Machine-learning estimates, not calculations

According to estimated r2SCAN+rVV10, a bcc V(110)/orthorhombic IrGe(001) stack has a work of separation of 4.45 J/m².
According to estimated r2SCAN+rVV10, CuAu(101) on MoC(10−10) (tungsten carbide structure) (remark: this method has passed no lab check, and failed one on pairs that react) has a work of separation of 2.95 J/m².
At the estimated r2SCAN+rVV10 level, an orthorhombic PtGe(101)/C49 ZrSi2(021) stack shows a work of separation of 2.68 J/m².
According to estimated r2SCAN+rVV10, a cubic ZrN(100)/tetragonal TaTe4(110) stack has a work of separation of 0.93 J/m².
According to estimated r2SCAN+rVV10, a cubic FeNi3(100)/tetragonal Hf3Si2(110) stack has a work of separation of 4.4 J/m².
According to estimated r2SCAN+rVV10, a TiSi2(021) [Cmcm]/hexagonal CdSe(11-20) stack (remark: this method failed a lab check: work of separation) has a work of separation of 0.8 J/m².
According to estimated r2SCAN+rVV10, Pm-3m NdB6(111) on Pnnm OsP2(010) (remark: this method failed a lab check: work of separation) has a work of separation of 2.04 J/m².
At the estimated r2SCAN+rVV10 level, a trigonal Nd2O2Se(01-11)/chalcopyrite MgGeP2(001) stack shows a work of separation of 0.84 J/m².
At the estimated r2SCAN+rVV10 level, Pm-3m LaZn(111) on Cmc21 Al4CO4(110) (remark: this method failed a lab check: work of separation) shows a work of separation of 1.87 J/m².
At the estimated r2SCAN+rVV10 level, P6/mmm YSi2(10-10) on P63mc InN(10-10) (remark: this method failed a lab check: work of separation) shows a work of separation of 1.88 J/m².
According to estimated r2SCAN+rVV10, a hexagonal NbSi2(0001)/orthorhombic SrCaGe(001) stack (remark: this method failed a lab check: work of separation) has a work of separation of 1.6 J/m².
According to estimated r2SCAN+rVV10, a tetragonal Hf5Te4(110)/orthorhombic RbO(011) stack (remark: this method failed a lab check: work of separation) has a work of separation of 0.24 J/m².